Surrogate-model predictions

| Formula | Method | Remark | Work of separation [J/m²] |
|---|---|---|---|
| Fd-3m SrPd2(100) on P63/mmc AlTi4N3(0001) | estimated r2SCAN+rVV10 | - | 3.35 |
| Pnma TiB(001) on P4$_2$/mnm IrO$_2$(101) | estimated r2SCAN+rVV10 | - | 5.25 |
| Fd-3m TiW(100) [bcc (100)] on P4/mmm CuAu(101) | estimated r2SCAN+rVV10 | - | 3.46 |
| C2/m Nb$_2$Se(100) on P6$_3$/mmc Ti$_2$GaN(0001) | estimated r2SCAN+rVV10 | - | 3.21 |
| P-6m2 TaN(11-20) on R3c BiFeO3(11-20) | estimated r2SCAN+rVV10 | this method failed a lab check: work of separation | 3.12 |
| R-3m NaYS2(0001) on P4/nmm LaCuOS(001) | estimated r2SCAN+rVV10 | - | 1.11 |
| P6/mmm NbAu$_2$(10$\bar{1}$0) on P2$_1$/m NbSe$_3$(001) | estimated r2SCAN+rVV10 | - | 2.58 |
| Pmc2$_1$ InGaN$_2$(010) [wurtzite (10-10)] on Pnma Cs$_2$S(001) | estimated r2SCAN+rVV10 | - | 0.84 |